Rough figures, taken from calculations and perturbed at random.

Evaluating the conduction band offset of the film with respect to the substrate for cubic ZnGa$_2$O$_4$(110) grown on orthorhombic BaZnF$_4$(010) with approximate r²SCAN+rVV10 with HSE06 band edges gives -0.68 eV.
In the approximate r²SCAN+rVV10 with HSE06 band edges description of trigonal SnS$_2$(0001) grown on rhombohedral Tl$_2$O(0001), the conduction band offset of the film with respect to the substrate is about -0.3 eV.
Estimated conduction band offset of the film with respect to the substrate for cubic NaF(100) grown on α-GaF$_3$(01$\bar{1}$2) (approximate r²SCAN+rVV10 with HSE06 band edges): about 5.3 eV.
Approximate r²SCAN+rVV10 with HSE06 band edges conduction band offset of the film with respect to the substrate for rhombohedral Al$_2$O$_3$(0001) grown on orthorhombic PtF$_4$(100): 6.21 eV.
With exchange and correlation described by approximate r²SCAN+rVV10 with HSE06 band edges, the conduction band offset of the film with respect to the substrate for C2/m Lu2Si2O7(010) on Pnma ThS2(001) is about 2.7 eV.
The approximate r²SCAN+rVV10 with HSE06 band edges value of the conduction band offset of the film with respect to the substrate for tetragonal Ca$_4$Sb$_2$O(001) grown on monoclinic TaON(11$\bar{1}$) is about 1.85 eV.
For a system consisting of monoclinic Cu$_2$GeS$_3$(010) grown on orthorhombic Ag$_2$O$_3$(010), the approximate r²SCAN+rVV10 with HSE06 band edges conduction band offset of the film with respect to the substrate is 0.25 eV.
Approximate r²SCAN+rVV10 with HSE06 band edges puts the conduction band offset of the film with respect to the substrate for Fm-3m Rb2Se(111) on Pnnm FeSe2(001) at about 0.07 eV.
The approximate r²SCAN+rVV10 with HSE06 band edges conduction band offset of the film with respect to the substrate for hexagonal CdS(10$\bar{1}$0) grown on cubic ZnTe(100) is about -1.0 eV.
We report the approximate r²SCAN+rVV10 with HSE06 band edges conduction band offset of the film with respect to the substrate for Fm-3m RbF(100) on P4mm PbTiO3(100) as 1.27 eV.
Here the conduction band offset of the film with respect to the substrate for orthorhombic GdScO$_3$(001) grown on hexagonal Si$_3$N$_4$(10$\bar{1}$0) (remark: 4f levels left out) is given by approximate r²SCAN+rVV10 with HSE06 band edges as about -1.56 eV.
We report the approximate r²SCAN+rVV10 with HSE06 band edges conduction band offset of the film with respect to the substrate for rhombohedral Sb$_2$Te$_3$(0001) grown on polar orthorhombic ZrO$_2$(100) as -2.13 eV.
